ML-HSE gives monoclinic Cd₉Al₂₂Si₉As₄₀ [P2] an estimated band gap of 1.9 eV.
ML-r²SCAN gives a dilute Co solute in Pt a heat of solution from its element of -0.6 eV.
ML-r²SCAN predicts that tetragonal ScCuGa₂Al intermetallic [I4̄m2] has a plasma frequency of 4.5 eV.
ML-r²SCAN predicts that Cu and Pt on each other's sites in monoclinic Sr₂PtCu intermetallic [P2₁/m] (charge: 0) has an energy to exchange two nearby atoms of 0.4 eV.
ML-r2SCAN+rVV10 gives MgAl₂O₄(001) (spinel structure) covered by CoAl(110) (remark: this method failed a lab check) a work of separation of 0.7 J/m².
ML-r2SCAN+rVV10 with HSE06 band edges predicts that the Fm3̄m SrO(100)/P6₃mc AlN(101̄0) heterojunction has a valence offset (film less substrate) of -1.0 eV.
ML-r2SCAN+rVV10 with HSE06 band edges gives the TaC(100)–SnS monolayer interface (remark: this method failed a lab check) an electron barrier of 0.5 eV.
ML-r2SCAN+rVV10 with HSE06 band edges gives Fm-3m CaSe(100) on C2/m MnPS3(001) a valence offset (film less substrate) of 1.8 eV.
ML-r2SCAN+rVV10 predicts that melt-quenched amorphous Ta-W-O (cation ratio Ta:W = 63:37) (remark: a learned potential made the glass) has a density of 6.5 g/cm³.
ML-r2SCAN+rVV10 gives P6₃/mmc MoS₂(0001)/I4/mcm CuAl₂(110) (remark: this method failed a lab check) a work of separation of 0.6 J/m².
ML-r2SCAN+rVV10 predicts that hexagonal thallium cobalt telluride TlCo₄Te₅ [P6̄m2] has an estimated band gap of 0.0 eV.
an ML model of the study of a defect (r2SCAN+rVV10, against HSE06's band edges) predicts that interstitial H in monoclinic ordered K₀.₈₇₅Na₀.₁₂₅ZrAgTe₂S [P2₁/m] (remark: further charges may be stable) has a defect's formation energy in mid-gap, under the growth that favours it of 1.4 eV.